Surrogate-model predictions

rhombohedral HgIn (10-14)/orthorhombic Ag2GeS3 (100) by estimated r2SCAN+rVV10 (remark: this method failed a lab check: work of separation) => work of separation (WoS) 0.65 J m⁻²
P63/mmc Mg(0001) on R-3m KPrS2(10-14) by estimated r2SCAN+rVV10 (remark: this method failed a lab check: work of separation) => work of separation (WoS) 0.44 J m⁻²
cubic BeTe (110)/tetragonal CuBSe2 (101) by estimated r2SCAN+rVV10 => work of separation (WoS) 0.68 J m⁻²
Pm-3m FeRh(100) on I4/mcm Mo2B(001) by estimated r2SCAN+rVV10 => work of separation (WoS) 4.54 J m⁻²
R3m NiS(10-11) on P63mc MoN(11-20) by estimated r2SCAN+rVV10 => work of separation (WoS) 2.79 J m⁻²
cubic LiI (100)/orthorhombic OsSb2 (101) by estimated r2SCAN+rVV10 => work of separation (WoS) 0.45 J m⁻²
hexagonal TaS2 (0001)/trigonal Ge3N4 (10-10) by estimated r2SCAN+rVV10 (remark: this method failed a lab check: work of separation) => work of separation (WoS) 0.65 J m⁻²
rhombohedral RbLuO2 (0001)/tetragonal KN3 (100) by estimated r2SCAN+rVV10 => work of separation (WoS) 0.31 J m⁻²
cubic VH2 (111)/orthorhombic Cu3Al (100) by estimated r2SCAN+rVV10 => work of separation (WoS) 2.27 J m⁻²
orthorhombic Nb2C (100)/cubic Rh (111) by estimated r2SCAN+rVV10 => work of separation (WoS) 4.29 J m⁻²
tetragonal MgH2 (100)/cubic BN (110) by estimated r2SCAN+rVV10 => work of separation (WoS) 1.93 J m⁻²
orthorhombic Nb2C (100)/monoclinic BiVO4 (11-1) by estimated r2SCAN+rVV10 (remark: this method failed a lab check: work of separation) => work of separation (WoS) 2.41 J m⁻²
cubic TbMg (110)/tetragonal Ni3P (100) by estimated r2SCAN+rVV10 => work of separation (WoS) 3.32 J m⁻²
orthorhombic YGe3 (010)/rhombohedral Sr2NBr (0001) by estimated r2SCAN+rVV10 (remark: this method failed a lab check: work of separation) => work of separation (WoS) 0.69 J m⁻²
orthorhombic AlGaN2 (100) [wurtzite (11-20)]/rhombohedral RbLuS2 (0001) by estimated r2SCAN+rVV10 => work of separation (WoS) 0.33 J m⁻²
La (001)–wurtzite-type AlN (10−10) interface by estimated r2SCAN+rVV10 (remark: this method failed its lab check) => interfacial cleavage energy 2.15 J m⁻²
Fm-3m NbN(100) on Fm-3m ErAs(100) by estimated r2SCAN+rVV10 => work of separation (WoS) 1.5 J m⁻²
tetragonal NbGa3 (101)/orthorhombic LaOS (110) by estimated r2SCAN+rVV10 (remark: this method failed a lab check: work of separation) => work of separation (WoS) 1.76 J m⁻²
cubic HfMo2 (111)/orthorhombic BaCl2 (001) by estimated r2SCAN+rVV10 (remark: this method failed a lab check: work of separation) => work of separation (WoS) 0.99 J m⁻²
P4/nmm BiOCl(001) on Fm-3m NaCl(100) by estimated r2SCAN+rVV10 => work of separation (WoS) 0.36 J m⁻²
tetragonal VNi3 (001)/rhombohedral ScBO3 (10-14) by estimated r2SCAN+rVV10 (remark: this method failed a lab check: work of separation) => work of separation (WoS) 1.37 J m⁻²
hexagonal WC (10-11)/orthorhombic PbCl2 (101) by estimated r2SCAN+rVV10 (remark: this method failed a lab check: work of separation) => work of separation (WoS) 1.55 J m⁻²
rhombohedral CuRhO2 (11-20)/rhombohedral CuInO2 (01-12) by estimated r2SCAN+rVV10 => work of separation (WoS) 1.3 J m⁻²
Pt3Sn(111) on VN(001) (rock salt structure) by estimated r2SCAN+rVV10 (remark: this method has passed no lab check, and failed one on pairs that react) => interfacial cleavage energy 1.73 J m⁻²